Learned estimates of DFT results for materials that may not exist

At the ML-HSE06 level, amorphous Si93Mg7 oxide (remark: a learned potential made the glass) shows an estimated band gap including tail states of 6.00 eV.
According to ML-r2SCAN with HSE06 band edges, Ge(110) contacted by Mg2La (remark: this method failed a lab check) has an Ec − EF at the interface of 0.59 eV.
According to ML-r2SCAN+rVV10, tin indium gallium oxide glass (Sn0.57In0.36Ga0.07O1.785) (remark: a learned potential made the glass) has an E of 121 GPa.
According to ML-r2SCAN+rVV10 with HSE06 band edges, Ga(010)/rock salt-type SrO(001) has an Ec − EF at the interface of 2.30 eV.
According to ML-HSE06, Hf2CoInN4 (#63) has an estimated VBM–CBM gap of 0.12 eV.
At the ML-r2SCAN with HSE06's shift level, amorphous La43Ti25Pb19Nb13 oxide (remark: a learned potential made the glass; this method failed a lab check) shows an estimated optical band gap Eg from the Tauc plot of 3.84 eV.
At the ML-r2SCAN level, the a-SiO2/a-HfO2 interface with Bi–Ba oxide interlayer (cation ratio 75:25) (remark: a learned potential made the glass; this method failed a lab check; the HfO2 is largely crystalline) shows a change in threshold voltage of -0.994 V.
At the ML-r2SCAN with HSE06 band edges level, α-Ga2O3(0001) contacted by TiNi2Ga (remark: this method failed a lab check) shows an Ec − EF at the interface of 0.27 eV.